At the ML-r²SCAN level, Hf₂₀.₅Al₉.₃Zr₇.₄O₄₉N₁₃.₈ glass (remark: a learned potential made the glass) shows a static dielectric constant of 20.0.
According to ML-r2SCAN with HSE06's shift, Te-As-Sb glass (21 at.% As and 12 at.% Sb, balance Te) (remark: a learned potential made the glass; this method failed a lab check) has a predicted Tauc gap of 0.56 eV.